Values estimated by a neural network for possibly hypothetical materials (not first-principles results):

When LiFeTi2O6 [R3] is calculated with ML-HSE06, the optical dielectric constant is 5.13.
We ran ML-r2SCAN on rhombohedral ErInO3 [R3c] and found that its optical dielectric constant is 4.11.
We ran ML-HSE06 on rhombohedral YBi2ScTe6 [R3] and found that its optical dielectric constant is 12.6.
We ran ML-r2SCAN+U and HSE06 on CsHoO2 [P63/mmc] and found that its optical dielectric constant is 3.69.
We ran ML-HSE06, on the structure from r2SCAN on Ca2WTeO8 [Pnc2] and found that its high-frequency dielectric constant (HSE06) is 3.38.
We ran ML-r2SCAN on monoclinic C7H5ClN4O [P21/c] and found that its optical dielectric constant is 3.06.
When layered perovskite Sr2Nb2O7 [Cmc21] is calculated with ML-r2SCAN, the optical dielectric constant is 4.38.
We ran ML-HSE06 on triclinic PdBi2Se3Br2 [P-1] and found that its optical dielectric constant is 9.0.